The numbers that follow are not calculations or measurements: all are machine-learned estimates of what the specified method would give. Some random noise has been added.

The ML-HSE06 value of the pair binding strength (energy by which the neutral pair lies below its separate neutral constituents) for the 1NN complex of Na occupying one Si site with Y occupying one Si site in SiO2 is 3.87 eV.
The entry for α-Al2O3 containing O at an interstitial site and the Ge_Al substitutional defect as nearest neighbours records the ML-HSE06 neutral-pair binding energy (positive when the pair is more stable than its separate neutral parts) as 3.8 eV.
In the case of S at an interstitial site immediately neighbouring one Cl atom in an interstitial position in 4H-SiC (remark: all defects neutral), the pairwise binding energy from ML-HSE06 is 1.4 eV.
The pair binding energy (neutral charge states, negative if unbound) for a single Ag interstitial adjacent to F substituting for Te in CdTe (F-43m), according to ML-HSE06, is 0.6 eV.
Property: neutral-state binding energy; system: a pair of adjacent defects in monolayer MoSe2 comprising a single Fe adatom and substitutional Mg on the Mo site; ML-HSE06 value: 3.0 eV.
At the ML-HSE06 level, the defect-pair binding energy (all species neutral, positive for attraction) for substitutional Ag on the La site as a nearest neighbour of interstitial Ru in La2O3 (P-3m1) is 4.7 eV.
Going by ML-HSE06, the pair binding energy for Mn at an interstitial site directly beside a single Sc interstitial in cubic BN (remark: all defects neutral) should be 3.53 eV.
Based on ML-HSE06, the pair binding strength (energy by which the neutral pair lies below its separate neutral constituents) for an interstitial Ta atom in the first coordination shell of one Cd atom in place of a host Zn atom in ZnO (P63mc) is estimated at about 0.8 eV.
For the neutral-pair binding energy (positive when the pair is more stable than its separate neutral parts) for an extra Hf atom on the monolayer as a nearest neighbour of the As_Mo substitutional defect in monolayer MoS2, the ML-HSE06 value is 3.3 eV.
ML-HSE06 | the nearest-neighbour configuration of Cr at an interstitial site and an extra B atom between lattice sites in BN (P63/mmc) | pair stabilization energy (energy saved by combining two neutral defects into a neutral complex) | about 2.51 eV
Within the ML-HSE06 approximation, the defect binding energy (pair and separate parts all uncharged, positive means bound) for the first-neighbour pair formed by substitutional Ba on the Al site and a vacancy left by a missing O atom in Al2O3 (R-3c) takes the value 7.1 eV.
Checked the ML-HSE06 neutral-pair binding energy (positive when the pair is more stable than its separate neutral parts) for Sc substituting for Hf adjacent to one Ag atom in an interstitial position in hafnon, HfSiO4 and got 6.26 eV.
ML-HSE06 puts the binding energy (neutral pair relative to its separate neutral parts, positive if bound) for the first-neighbour pair formed by Bi at a site normally held by In and Zr occupying one In site in bixbyite In2O3 at 0.4 eV.
